Learned estimates of DFT results for possibly hypothetical materials (not simulated directly):

We ran ML-r²SCAN+rVV10 on TiSi2(010) [Cmcm] on top of CdP2(010) (remark: this method failed a lab check) and found that its work of separation is 1.58 J/m².
We ran ML-r²SCAN+rVV10 on tetragonal PbTiO3(100) on top of TiC(100) (remark: this method failed a lab check) and found that its work of separation is 1.95 J/m².
When Rh2P(111) on top of rhombohedral Al2O3(01-12) is calculated with ML-r²SCAN+rVV10 (remark: this method failed a lab check), the work of separation is 1.19 J/m².
We ran ML-r²SCAN+rVV10 on 4H SiC(0001)B on top of GaGeTe(0001), coincidence cell 2 (remark: this method failed a lab check) and found that its work of separation is 0.54 J/m².
When NaCl(100) on top of hexagonal MoTe2(0001) is calculated with ML-r²SCAN+rVV10 (remark: this method failed a lab check), the work of separation is 0.23 J/m².
When P-3m1 ZrTe2(0001) on Fm-3m PbS(111) is calculated with ML-r²SCAN+rVV10 (remark: this method failed a lab check), the work of separation is 0.30 J/m².
We ran ML-r²SCAN+rVV10 on CrO2(101) on top of CuCrO2(1-102) (remark: this method failed a lab check) and found that its work of separation is 2.16 J/m².
When LiPb(11-20) on top of CuGaS2(110) is calculated with ML-r²SCAN+rVV10 (remark: this method failed a lab check), the work of separation is 0.78 J/m².
When Cu3NbS4(110) on top of orthorhombic BiVO4(010) is calculated with ML-r²SCAN+rVV10 (remark: this method failed a lab check), the work of separation is 0.65 J/m².
We ran ML-r²SCAN+rVV10 on Pnma CaTiO3(010) on Pnna FeNbSe(001) (remark: this method failed a lab check) and found that its work of separation is 0.55 J/m².
When TiW(110) [bcc (110)] on top of β-W(100) is calculated with ML-r²SCAN+rVV10 (remark: this method failed a lab check), the work of separation is 5.98 J/m².
We ran ML-r²SCAN+rVV10 on SrAgP(10-10) on top of SrZrN2(10-14), coincidence cell 2 (remark: this method failed a lab check) and found that its work of separation is 0.79 J/m².